Crystal, Space group, System, Theory, Remark, Result
tetragonal ZrPt6Al, "P4/mmm, No. 123", -, ML-r²SCAN, -, bare Drude plasma energy 3.51 eV
hexagonal CaIrGa, "P-6m2, No. 187", -, ML-r²SCAN, -, ρ0λ along the best axis 12.4 ×10⁻¹⁶ Ω m²
orthorhombic Ta21Ti11SbC3, "Cmcm, No. 63", -, ML-r²SCAN, -, spectral reflectance R(λ) at 633 nm 55.4 %
triclinic Li5HoSn2S2O6, "P1, No. 1", "(001) surface plane, from the bulk band edges", ML-HSE06, 4f levels left out, E_vac − E_CBM 2.28 eV